Surrogate-model predictions for possibly hypothetical materials (not calculations)

iron dioxide (FeO<sub>2</sub>) [P4/mmm, #123], Fe–O exchange defect, charge: 0 / ML-r2SCAN / energy to exchange two nearby atoms 6.88 eV
Cc Cu2GeSe3(010) on F-43m ZnSe(110) / ML-r²SCAN+rVV10 with HSE06 band edges / valence offset (film less substrate) 1.07 eV
niobium-boron-nitrogen-hydrogen glass (7 at.% Nb, 49 at.% B, 39 at.% N and 5 at.% H, ρ = 2.951 g/cm³) / ML-r²SCAN+rVV10 (remark: a learned potential made the glass) / formation energy -0.67 eV/atom
a-La<sub>0.8</sub>Mg<sub>0.2</sub>O<sub>1.4</sub> gate dielectric on 4H-SiC / ML-r²SCAN with hybrid band edges (remark: a learned potential made the glass; this method failed a lab check) / electron barrier 0.18 eV
La<sub>6</sub>SbAsN<sub>2</sub> [P4/nmm, #129] / ML-r2SCAN / shear modulus 35.8 GPa
Co<sub>2</sub>Ge<sub>3</sub>S<sub>8</sub> (110) [P-4, #81], from the bulk band edges / ML-r2SCAN / ionization energy 6.15 eV
MnGeO<sub>4</sub> [Pnma, #62] / ML-r²SCAN+U / formation energy -1.83 eV/atom
In2SiTe [I-42d] / ML-r²SCAN+rVV10 / mean electron effective mass 0.069 m_e
Zr<sub>23.7</sub>Al<sub>8.7</sub>Te<sub>2.4</sub>O<sub>65.2</sub> glass / ML-r²SCAN+rVV10 (remark: a learned potential made the glass) / formation energy -3.38 eV/atom
tetragonal Ta<sub>2</sub>B(001) with a tetragonal Rb<sub>2</sub>HgO<sub>2</sub>(110) overlayer / ML-r²SCAN+rVV10 (remark: this method failed a lab check) / work of separation 3.21 J/m²
AgMg(110) on NaF(001) (rock salt structure) / ML-r²SCAN+rVV10 (remark: this method failed a lab check) / work of separation 0.37 J/m²
Sb in Cu at 850 K / ML-r2SCAN / free energy of segregation to grain boundaries -0.71 eV
CaBMgRuO<sub>6</sub> [Pc, #7] / ML-r²SCAN, quasi-harmonic to first order / mean linear thermal expansion at 300 K by r2SCAN 7.1 10⁻⁶/K
BaSrAsF [Cc], Ge on As's site / ML-DD-RSH-CAM (remark: further charges may be stable) / transition level above valence band (+1/0) 0.65 eV
Na2MoO4 [I-42d] / ML-r2SCAN (remark: without LO-TO splitting) / highest zone-center phonon frequency 926 cm-1
Pt<sub>9</sub>Rh<sub>2</sub>Ni [P4/mmm, #123] / ML-r2SCAN / plasma frequency 5.80 eV